Estimates for ideal, clean interfaces

Within ML-predicted r2SCAN+rVV10, Ni(111) on top of pseudobrookite-structured Ta3N5(110) (remark: this method failed its lab check) is found to have a work of separation (WoS) of 2.2 J/m².
a Zr3AlN(010)/Cr3C(010) stack was studied in ML-predicted r2SCAN+rVV10, where its work of interfacial separation equals 5 J/m².
Within ML-predicted r2SCAN+rVV10, a TiB(001)/YGe3(010) stack is found to have a work of interfacial separation of 3.6 J/m².
I4/mmm Gd2BiO2(001) on I-4 Cu2ZnSnS4(100) was studied in ML-predicted r2SCAN+rVV10 (remark: this method failed a lab check: work of separation), where its work of interfacial separation equals 2.9 J/m².
Within ML-predicted r2SCAN+rVV10, a CuAl(11-2)/InOF(101) stack (remark: this method failed a lab check: work of separation) is found to have a work of interfacial separation of 1.7 J/m².
Within ML-predicted r2SCAN+rVV10, Fm-3m Cu(100) on Pm-3n Nb3Te(110) is found to have a work of interfacial separation of 4 J/m².
Within ML-predicted r2SCAN+rVV10, a RbTbS2(10-14)/tetragonal ZrO2(101) stack is found to have a work of interfacial separation of 0.7 J/m².
a TiAl3(101)/K2S3(010) stack was studied in ML-predicted r2SCAN+rVV10 (remark: this method failed a lab check: work of separation), where its work of interfacial separation equals 2.6 J/m².
Within ML-predicted r2SCAN+rVV10, In(101) on top of ζ-Fe2N-structured V2C(111) (remark: this method has passed no lab check, and failed one on pairs that react) is found to have a work of separation (WoS) of 2.5 J/m².
Within ML-predicted r2SCAN+rVV10, an Y3Ge5(010)/BaAl2Te4(100) stack (remark: this method failed a lab check: work of separation) is found to have a work of interfacial separation of 0.5 J/m².
a hexagonal Co(0001)/SrMg(110) stack was studied in ML-predicted r2SCAN+rVV10, where its work of interfacial separation equals 2.3 J/m².
a BaAg2(011)/Ag2F(10-10) stack was studied in ML-predicted r2SCAN+rVV10, where its work of interfacial separation equals 2.1 J/m².
Within ML-predicted r2SCAN+rVV10, a Ti3AlC(111)/CaPtF6(01-12) stack (remark: this method failed a lab check: work of separation) is found to have a work of interfacial separation of 4.8 J/m².
Within ML-predicted r2SCAN+rVV10, a Nb(110)/CuInTe2(001) stack (remark: this method failed a lab check: work of separation) is found to have a work of interfacial separation of 2.2 J/m².
Within ML-predicted r2SCAN+rVV10, an YCu5(0001)/LaMg(111) stack is found to have a work of interfacial separation of 2.5 J/m².
Within ML-predicted r2SCAN+rVV10, P63/mmc Cd(0001) on Fd-3m ZrMo2(110) is found to have a work of interfacial separation of 2.8 J/m².